Task: estimate the ML-r2SCAN+rVV10 result for a (123̄0)-oriented LiHo₃GeS₇ surface (P6₃) (from the bulk band edges) (remark: 4f levels left out).
Answer: ionization potential 5.9 eV

Q: What does ML-GGA-PBEsol give for SrCaTm₂Ta₄O₁₂ (P6̄m2)?
A: The compression modulus is 183 GPa.

Task: estimate the ML-r2SCAN+rVV10 result for a (213̄0)-oriented Mg₄InSn₃ surface (P6₃/mmc).
Answer: E_surf 0.6 J m⁻²

Task: estimate the ML-r²SCAN result for melt-quenched amorphous Si₀.₉₅La₀.₀₅O₁.₀₇₁N₀.₆₀₃ (remark: a learned potential made the glass).
Answer: estimated Eg including tail states 3.4 eV

Task: estimate the ML-RPBE result for the (100) surface of HfNiRh2 (P4/mmm).
Answer: DFT-RPBE adsorption energy E_ads of H -0.6 eV

Task: estimate the ML-HSE result for Na₃Zr₄VTeSe₇ (C2/m).
Answer: estimated energy gap 0.0 eV

Q: What does ML-r²SCAN give for NiGeSiO₅ (C2/c)?
A: The enthalpy of formation is -2.1 eV per atom.

Q: What does ML-r2SCAN+U give for Sr₂Ni(OK)₆ (P2₁/c) (remark: without LO-TO splitting)?
A: The maximum zone-center phonon frequency (no LO-TO splitting) is 574 1/cm.

Q: What does ML-r²SCAN give for a (0 1 0)-oriented Ga₂SbS surface (Pnma)?
A: The E_surf is 0.4 J m⁻².

Task: estimate the ML-r²SCAN result for melt-quenched amorphous BiO₀.₄₈₈N₀.₆₇₄ (remark: a learned potential made the glass).
Answer: static relative permittivity 29

Q: What does ML-r2SCAN+rVV10 give for orthorhombic ruthenium diantimonide (010) on fcc copper(111) (remark: this method failed a lab check)?
A: The W_sep is 2.0 J m⁻².

Task: estimate the ML-r2SCAN+rVV10 result for Y₄Mn₂FeTe₄Au₂ (P3m1).
Answer: enthalpy of formation -1.0 eV per atom

Q: What does ML-r2SCAN with HSE06 band edges give for Cd on Bi's site in Sr2Bi2O5 (P21/m) (in the growth that favours it most) (remark: further charges may be stable)?
A: The energy of defect formation with the Fermi level at the gap centre is 1.2 eV.

Task: estimate the ML-r²SCAN result for a rhodium dioxide/β-Ga₂O₃(2̄01) Schottky junction.
Answer: interfacial energy per unit area (γ_int) 1.8 J m⁻²

Q: What does ML-r²SCAN give for ZnHfN₂ (I4₁/amd)?
A: The electron effective mass m* is 0.4 m0.

Q: What does ML-r²SCAN give for Mg₃GaSe₁₀ (Ama2) (temperature: 300)?
A: The average LTC at 300 K excluding isotope scattering, from r2SCAN Boltzmann transport calculations is 1.1 W/m·K.

Q: What does ML-HSE06+SOC give for GaAs₀.₆₈₇₅P₀.₃₁₂₅/In₀.₆₈₇₅Ga₀.₃₁₂₅P, strained to InP (001) (remark: this method failed a lab check)?
A: The band offset VBM(GaAs₀.₆₈₇₅P₀.₃₁₂₅) − VBM(In₀.₆₈₇₅Ga₀.₃₁₂₅P) is 0.4 eV.

Q: What does ML-r²SCAN give for Y₃Ni₆Si₂ (Im3̄m)?
A: The enthalpy of formation is -0.6 eV per atom.

Task: estimate the ML-r2SCAN+rVV10 result for melt-quenched amorphous 42.7Ta₂O₅·28.2Nb₂O₅·29.1HfO₂ (remark: a learned potential made the glass).
Answer: Young's modulus 86 GPa

Task: estimate the ML-r²SCAN result for a (101̄0)-oriented BaInNb₂N₅ surface (P6₃/mmc) (from the bulk band edges).
Answer: ionization potential 3.9 eV

Q: What does ML-r2SCAN+rVV10 give for Fm-3m Pt(100) on P212121 BaSiO3(001) (remark: this method failed a lab check)?
A: The W_sep is 1.0 J m⁻².

Q: What does an ML model of the study of adsorption in HSE06+D4 (starting from r2SCAN's structures) give for a (1 1 3)-oriented RhPtGaAl surface (P4mm)?
A: The HSE06+D4 adsorption energy of hydrogen is -0.5 eV.

Q: What does ML-r2SCAN+rVV10 with HSE06 band edges give for the rhombohedral cadmium chloride (0001)/C-type lutetium oxide (110) interface?
A: The band offset VBM(CdCl₂) − VBM(Lu₂O₃) is -2.9 eV.

Q: What does ML-r2SCAN+rVV10 with HSE06 band edges give for ML bismuth oxybromide supported on gold(110) (remark: this method failed a lab check)?
A: The n-type Schottky barrier is -0.3 eV.